Estimated by a model fitted to DFT

We ran ML-estimated r²SCAN+rVV10 on Fm-3m ThN(100) covered by Cmcm HfSi2(010) and found that its ideal work of separation is 3.82 J m⁻².